Estimates from a network trained on simulations for known or invented materials.

Calculations on Zn3WO6 (Pa-3, No. 205) with ML-HSE06 (remark: without LO-TO splitting) yield a top zone-centre optical mode of 867 1/cm.
With ML-HSE06, we obtain for Li2Ti4O9 (P-3c1, No. 165) (remark: without LO-TO splitting) a top zone-centre optical mode of 836 1/cm.
With ML-r²SCAN, we obtain for Hf6Zr2Be3C3N (C2) (remark: without LO-TO splitting) a top zone-centre optical mode of 739 1/cm.
Calculations on K2Sr(SeO4)2 (R-3m) with ML-r²SCAN (remark: without LO-TO splitting) yield a top zone-centre optical mode of 899 1/cm.
Calculations on FrMgInF6 (Cm, No. 8) with ML-r²SCAN (remark: without LO-TO splitting) yield a top zone-centre optical mode of 553 1/cm.
With ML-r2SCAN+rVV10, we obtain for ZrIn16Sn7S12 (Pm, No. 6) (remark: without LO-TO splitting) a top zone-centre optical mode of 312 1/cm.
With ML-r²SCAN, we obtain for CoMoC2O4N2H8 (P21/c, No. 14) (remark: without LO-TO splitting) a top zone-centre optical mode of 3394 1/cm.
Calculations on RbYHgO3 (P-4m2, No. 115) with ML-r²SCAN (remark: without LO-TO splitting) yield a top zone-centre optical mode of 591 1/cm.
With ML-r2SCAN+rVV10, we obtain for SrCr2Se4 (Imma, No. 74) (remark: without LO-TO splitting) a top zone-centre optical mode of 285 1/cm.
Calculations on Mg3CaPdO6 (Ibam, No. 72) with ML-r²SCAN (remark: without LO-TO splitting) yield a top zone-centre optical mode of 663 1/cm.
Calculations on MoSe (Fm-3m, No. 225) with ML-r²SCAN (remark: without LO-TO splitting) yield a top zone-centre optical mode of 198 1/cm.
Calculations on Mn2Co21Sc6 (Fm-3m, No. 225) with ML-r²SCAN (remark: without LO-TO splitting) yield a top zone-centre optical mode of 328 1/cm.
With ML-r2SCAN+rVV10, we obtain for C36H26S4 (P-1, No. 2) (remark: without LO-TO splitting) a top zone-centre optical mode of 3158 1/cm.
With ML-r2SCAN+rVV10, we obtain for Ba4OSe2S (Imma, No. 74) (remark: without LO-TO splitting) a top zone-centre optical mode of 289 1/cm.
With ML-r²SCAN, we obtain for Ba3Ge6O12As2 (P-3) (remark: without LO-TO splitting) a top zone-centre optical mode of 851 1/cm.
With ML-r²SCAN, we obtain for Y4CoSc3W4O24 (Cc, No. 9) (remark: without LO-TO splitting) a top zone-centre optical mode of 882 1/cm.
With ML-r²SCAN, we obtain for TlGeO3 (P-31m, No. 162) (remark: without LO-TO splitting) a top zone-centre optical mode of 730 1/cm.
Calculations on TlCo8Sn7Se21S3 (P3, No. 143) with ML-r2SCAN+rVV10 (remark: without LO-TO splitting) yield a top zone-centre optical mode of 339 1/cm.
With ML-r2SCAN+rVV10, we obtain for calcium heptafluorotantalate (CaTaF7) (P21, No. 4) (remark: without LO-TO splitting) a top zone-centre optical mode of 688 1/cm.
Calculations on InGaTe3 (Cc, No. 9) with ML-r²SCAN (remark: without LO-TO splitting) yield a top zone-centre optical mode of 222 1/cm.
With ML-r²SCAN, we obtain for LiScNiPb (F-43m, No. 216) (remark: without LO-TO splitting) a top zone-centre optical mode of 315 1/cm.
With ML-r2SCAN+rVV10, we obtain for GaTa4Te8 (R3m, No. 160) (remark: without LO-TO splitting) a top zone-centre optical mode of 239 1/cm.
Calculations on RhI2Br (P-1, No. 2) with ML-r2SCAN+rVV10 (remark: without LO-TO splitting) yield a top zone-centre optical mode of 223 1/cm.
Calculations on C2SiTe (I-42d) with ML-r2SCANh (remark: without LO-TO splitting) yield a top zone-centre optical mode of 1077 1/cm.
Calculations on potassium monosilicide (KSi) (I41/acd, No. 142) with ML-r2SCANh (remark: without LO-TO splitting) yield a top zone-centre optical mode of 481 1/cm.
With ML-r2SCANh, we obtain for Bi12ThO20 (I23, No. 197) (remark: without LO-TO splitting) a top zone-centre optical mode of 669 1/cm.
Calculations on LaSc7O12 (C2/c, No. 15) with ML-r²SCAN (remark: without LO-TO splitting) yield a top zone-centre optical mode of 684 1/cm.
With ML-r²SCAN, we obtain for RbLuP2O7 (P21/c, No. 14) (remark: without LO-TO splitting) a top zone-centre optical mode of 1243 1/cm.
Calculations on Ta3FeNi (Immm, No. 71) with ML-r²SCAN (remark: without LO-TO splitting) yield a top zone-centre optical mode of 290 1/cm.
Calculations on AlSiGeAsS4 (P-1, No. 2) with ML-r2SCAN+rVV10 (remark: without LO-TO splitting) yield a top zone-centre optical mode of 571 1/cm.
With ML-r²SCAN, we obtain for Sr3Cu2Fe2O5S2 (I4/mmm, No. 139) (remark: without LO-TO splitting) a top zone-centre optical mode of 705 1/cm.
With ML-r2SCAN+rVV10, we obtain for GeSbF7 (P21) (remark: without LO-TO splitting) a top zone-centre optical mode of 684 1/cm.